A fitted model's guesses for real and hypothetical materials (not simulated directly).

Within ML-r2SCAN meta-GGA, Al0.4Hf0.39Si0.21O1.26N0.36 glass (remark: a learned potential made the glass) is found to have a static dielectric constant of 12.6.
In13Ge31Sb17Se39 glass (at.%) was studied in ML-r2SCAN meta-GGA (remark: a learned potential made the glass), where its static dielectric constant equals 27.6.
Within ML-r2SCAN meta-GGA, Bi22Ge19Te54Se5 glass (at.%) (remark: a learned potential made the glass) is found to have a static dielectric constant of 32.8.
Within ML-r2SCAN meta-GGA, Si0.47Al0.38B0.15O0.94N0.53 glass (remark: a learned potential made the glass) is found to have a static dielectric constant of 6.87.
In0.61Hf0.21Ge0.1B0.08O0.84N0.54 glass was studied in ML-r2SCAN meta-GGA (remark: a learned potential made the glass), where its static dielectric constant equals 19.0.
amorphous As41S28Se31 was studied in ML-r2SCAN meta-GGA (remark: a learned potential made the glass), where its static dielectric constant equals 9.9.
Ta12In6Te5Se77 glass (at.%) was studied in ML-r2SCAN meta-GGA (remark: a learned potential made the glass), where its static dielectric constant equals 14.3.
Within ML-r2SCAN meta-GGA, As25Sb12Se63 glass (at.%) (remark: a learned potential made the glass) is found to have a static dielectric constant of 14.8.
Sb20Te54Se26 glass (at.%) was studied in ML-r2SCAN meta-GGA (remark: a learned potential made the glass), where its static dielectric constant equals 36.3.
Within ML-r2SCAN meta-GGA, ZrO2-HfO2 glass (molar ratio 84:16) (remark: a learned potential made the glass) is found to have a static dielectric constant of 23.5.
Within ML-r2SCAN meta-GGA, amorphous Ge19In81 (remark: a learned potential made the glass) is found to have a static dielectric constant of 25.0.
Within ML-r2SCAN meta-GGA, amorphous Ge32La11S57 (remark: a learned potential made the glass) is found to have a static dielectric constant of 15.0.
Al2O3–Li2O–TiO2 glass (49.1 mol% Al2O3, 23.3 mol% Li2O, 27.6 mol% TiO2) was studied in ML-r2SCAN meta-GGA (remark: a learned potential made the glass), where its static dielectric constant equals 10.4.
Within ML-r2SCAN meta-GGA, amorphous B55Si41Al4 oxynitride with 34% N (remark: a learned potential made the glass) is found to have a static dielectric constant of 4.53.
Within ML-r2SCAN meta-GGA, Si0.53Al0.39Ta0.08O1.58N0.18 glass (remark: a learned potential made the glass) is found to have a static dielectric constant of 6.42.
Within ML-r2SCAN meta-GGA, ZrO2–CaO glass (53 mol% ZrO2, 47 mol% CaO) (remark: a learned potential made the glass) is found to have a static dielectric constant of 18.3.
Within ML-r2SCAN meta-GGA, Ba19As18S63 glass (at.%) (remark: a learned potential made the glass) is found to have a static dielectric constant of 11.7.
Hf25B37C21H17 glass (at.%, 1.914 g/cc) was studied in ML-r2SCAN meta-GGA (remark: a learned potential made the glass), where its static dielectric constant equals 14.7.
ZrO2–Bi2O3–HfO2 glass (73.4 mol% ZrO2, 18.3 mol% Bi2O3, 8.3 mol% HfO2) was studied in ML-r2SCAN meta-GGA (remark: a learned potential made the glass), where its static dielectric constant equals 25.1.
Within ML-r2SCAN meta-GGA, Ga13Ge24Sb34S29 glass (at.%) (remark: a learned potential made the glass) is found to have a static dielectric constant of 26.0.
Within ML-r2SCAN meta-GGA, Ta2O5–TiO2–Bi2O3 glass (31.2 mol% Ta2O5, 55.1 mol% TiO2, 13.8 mol% Bi2O3) (remark: a learned potential made the glass) is found to have a static dielectric constant of 25.1.
amorphous Al51B31Si18 oxide was studied in ML-r2SCAN meta-GGA (remark: a learned potential made the glass), where its static dielectric constant equals 5.78.
MgO–Bi2O3 glass (86.4 mol% MgO, 13.6 mol% Bi2O3) was studied in ML-r2SCAN meta-GGA (remark: a learned potential made the glass), where its static dielectric constant equals 14.4.
Within ML-r2SCAN meta-GGA, Ga2O3–CaO–ZrO2 glass (47.1 mol% Ga2O3, 30.9 mol% CaO, 22.1 mol% ZrO2) (remark: a learned potential made the glass) is found to have a static dielectric constant of 13.2.
ZrO2–P2O5 glass (90.7 mol% ZrO2, 9.3 mol% P2O5) was studied in ML-r2SCAN meta-GGA (remark: a learned potential made the glass), where its static dielectric constant equals 19.0.
Si0.83Al0.17O0.78N0.75 glass was studied in ML-r2SCAN meta-GGA (remark: a learned potential made the glass), where its static dielectric constant equals 6.85.
Ta2O5–SiO2–TiO2 glass (55 mol% Ta2O5, 24.8 mol% SiO2, 20.2 mol% TiO2) was studied in ML-r2SCAN meta-GGA (remark: a learned potential made the glass), where its static dielectric constant equals 15.9.
Within ML-r2SCAN meta-GGA, amorphous Sn50Al36Ga14 oxide (remark: a learned potential made the glass) is found to have a static dielectric constant of 12.3.
a-SiAlBOxNy (Si:Al:B = 52:34:14, O:N = 77:23) was studied in ML-r2SCAN meta-GGA (remark: a learned potential made the glass), where its static dielectric constant equals 6.02.
Within ML-r2SCAN meta-GGA, amorphous Zr66La27Ta7 oxide (remark: a learned potential made the glass) is found to have a static dielectric constant of 24.2.
HfO2–TiO2–ZrO2–Lu2O3 glass (50.8 mol% HfO2, 20.5 mol% TiO2, 20.5 mol% ZrO2, 8.1 mol% Lu2O3) was studied in ML-r2SCAN meta-GGA (remark: a learned potential made the glass), where its static dielectric constant equals 20.7.
SiO2–Na2O–B2O3 glass (80.2 mol% SiO2, 15.6 mol% Na2O, 4.2 mol% B2O3) was studied in ML-r2SCAN meta-GGA (remark: a learned potential made the glass), where its static dielectric constant equals 5.00.